Machine-learning estimates, not calculations

{"formula": "Pm-3m Cu3Au(111) on R-3m MgB9N(0001)", "xc": "ML-r²SCAN+rVV10", "remark": "this method failed a lab check: work of separation", "work of separation [J/m²]": 3}
{"formula": "orthorhombic PdP2O6(010) covered by cubic BaSnO3(100)", "xc": "ML-r²SCAN+rVV10", "work of separation [J/m²]": 0.8}